Neural-network predictions for materials that may not exist:

According to ML-GW (G0W0@r2SCAN), strontium phosphate (R-3m, #166) has a predicted E_gap of 8.94 eV. At the ML-HSE06 level, Ac2Tc3O9 (actinium technetium oxide) (Imma, #74) shows a predicted E_gap of 2.46 eV. At the ML-DD-RSH-CAM with spin-orbit coupling level, yttrium diselenide (C2/m, #12) shows a predicted E_gap of 1.80 eV. At the ML-HSE06 level, Mg8Sn3Se14 (P2/c) shows a predicted E_gap of 1.14 eV. According to ML-HSE06 with spin-orbit coupling, InNiAgSe2 (indium nickel silver selenide) (Imm2, #44) has a predicted E_gap of 0.05 eV. According to ML-HSE06, RhSF (C2/m) has a predicted E_gap of 2.15 eV. According to ML-HSE06+D3, MnScInTe3 (manganese scandium indium telluride) (P1, #1) has a predicted E_gap of 1.07 eV. According to ML-HSE06, zinc metaborate (Cc, #9) has a predicted E_gap of 6.52 eV.